{"compound": "Gd₂Dy₃Al₅Zn₅", "space_group": "P3̄m1, #164", "method": "ML-r2SCAN", "perceptual lightness L*": 78.4}